Calculated results with some random noise added

zircon-type HfSiO4, first-neighbour pair formed by P substituting for Si and N on the O sublattice by approximate HSE06 → transition level for +1/0 relative to the VBM 1.53 eV
orthorhombic Si2N2O, mobile interstitial As [+1] by approximate r2SCAN (remark: At the highest saddle the closed shell isn't the lowest electronic state; If the spin changes on the way, to 2 unpaired electrons, the barrier in r2SCAN could be as low as 0.53 eV; If the spin changes on the way, to 2 unpaired electrons, the barrier in HSE06 could be as low as 0.58 eV) → kinetic barrier to long-range diffusion (along [0 0 1]) 0.75 eV